Predictions of a model fitted to DFT (not calculations).

When Sr2EuSe3 (P4/nmm) is calculated with ML-DFT-HSE06, the estimated band-gap energy is 1.58 eV.
When Cs2Rb6AsI3Br4 (P2_1) is calculated with ML-r²SCAN+rVV10, the B_0 is 12.4 GPa.
When BiPSe3 (R3c) (temperature: 300) is calculated with ML-DFT-r2SCAN, the isotopically pure average lattice thermal conductivity at 300 K (r2SCAN, BTE) is 0.71 W/m·K.
We ran ML-DFT-HSE06 on Cs4Ta2S11 (Pca2_1) and found that its estimated band-gap energy is 2.74 eV.
When LiCaBrCl2 (P21/m) is calculated with ML-r²SCAN+rVV10, the electron effective mass m* is 0.87 m_0.
When non-crystalline SiAlTiOxNy (Si:Al:Ti = 51:31:18, O:N = 89:11) is calculated with ML-r²SCAN+rVV10 (remark: a learned potential made the glass), the formation energy E_f is -2.84 eV per atom.
We ran ML-r²SCAN+rVV10 on Pnnm NiSb2(101)/Fm-3m TiN(100) (remark: this method failed a lab check) and found that its ideal work of separation is 1.05 J m⁻².
We ran ML-DFT-r2SCAN on Au3P11 (Cm) and found that its ε_∞ is 13.8.